1. SnZn (space group P63/mmc), Zn vacancy migration, path: the easiest: ML-r²SCAN on a learned potential's paths migration barrier 0.42 eV
2. AuCsSe (space group Cmcm), Al on the Se site (AlSe): ML-HSE06 (remark: further charges may be stable) donor level (1+/0) above Ev 0.71 eV
3. Pt4Sc6Hf3S23(001) (space group Cm): ML-r²SCAN+rVV10 γ_surf 0.33 J m-2
4. Ba3In on amorphous ZrO2 with 7 O/nm² between them: ML-r2SCAN (remark: a learned potential made the glass; this method failed a lab check) gate electrode EWF 3.59 eV
5. NiThBN(100) (space group P4/nmm): ML-r²SCAN+rVV10 γ_surf 2.06 J m-2
6. BiCu4Nd (space group F-43m): ML-r2SCAN K0 102 GPa
7. ReSrBa2O6(100) (space group Fm-3m): ML-r2SCAN work function 2.00 eV
8. Bi39Lu39MgO(100) (space group Pm): an ML model of the study of adsorption in HSE06 (starting from r²SCAN's structures) adsorption energy E_ads of H at the HSE06 level -0.50 eV